ML-r2SCAN+rVV10 with HSE06 band edges predicts that Se on P's site in CdInPS in R3m (in the growth that favours it most) (remark: further charges may be stable) has a formation energy at the VBM for charge state -1 of 3.19 eV.

ML-r2SCAN with HSE06 band edges gives a Li substitutional on Cd in monoclinic Al10As4CdNa6OSe9 in #5 (in the growth environment that most promotes this defect) (remark: further charges may be stable) a formation energy at the VBM for charge state -1 of 1.42 eV.

ML-r2SCAN with HSE06 band edges gives a Li substitutional on Be in monoclinic zinc beryllium sulfide ZnBe2S3 in #9 (in the growth environment that most promotes this defect) (remark: further charges may be stable) a formation energy at the VBM for charge state -1 of 1.90 eV.

ML-r2SCAN with HSE06 band edges gives antisite Cd on the In sublattice in tetragonal ordered CdIn0.5Ga0.5S2 in #82 (in the growth environment that most promotes this defect) (remark: further charges may be stable) a formation energy at the VBM for charge state -1 of 1.50 eV.

ML-r2SCAN+rVV10 with HSE06 band edges gives Mg on Ga's site in AgGaTeSe in Cc (in the growth that favours it most) (remark: further charges may be stable) a formation energy at the VBM for charge state -1 of 1.24 eV.

ML-r2SCAN with HSE06 band edges gives a N substitutional on Se in cubic zinc selenide ZnSe in #216 (in the growth environment that most promotes this defect) (remark: further charges may be stable) a formation energy at the VBM for charge state -1 of 2.89 eV.

ML-r2SCAN with HSE06 band edges predicts that a Br substitutional on S in tetragonal Al2S3 (in the growth environment that most promotes this defect) (remark: further charges may be stable) has a formation energy at the VBM for charge state -1 of 4.53 eV.

ML-r2SCAN+rVV10 with HSE06 band edges gives antisite Cu on the La sublattice in hexagonal AsCuLa3Se7 in #173 (in the growth environment that most promotes this defect) (remark: further charges may be stable) a formation energy at the VBM for charge state -1 of 2.37 eV.

ML-r2SCAN with HSE06 band edges predicts that a F substitutional on O in rhombohedral B2BaGa2O7 in #155 (in the growth environment that most promotes this defect) (remark: further charges may be stable) has a formation energy at the VBM for charge state -1 of 6.16 eV.

ML-r2SCAN+rVV10 with HSE06 band edges gives the Te vacancy in tetragonal Cd2GaSbTe4 in #121 (in the growth environment that most promotes this defect) (remark: further charges may be stable) a formation energy at the VBM for charge state -1 of 2.58 eV.

ML-r2SCAN+rVV10 with HSE06 band edges gives F on S's site in AsPS4 in P-1 (in the growth that favours it most) (remark: further charges may be stable) a formation energy at the VBM for charge state -1 of 2.87 eV.

ML-r2SCAN+rVV10 with HSE06 band edges gives antisite Te on the Cd sublattice in monoclinic ordered Al0.8Ga1.2CdTeSe3 in #11 (in the growth environment that most promotes this defect) (remark: further charges may be stable) a formation energy at the VBM for charge state -1 of 2.68 eV.